Machine-learning estimates, not calculations

cubic PtAl(110)/cubic KBr(110); ML-estimated r²SCAN+rVV10 (remark: this method failed a lab check: work of separation); work of separation W_sep 0.71 J/m^2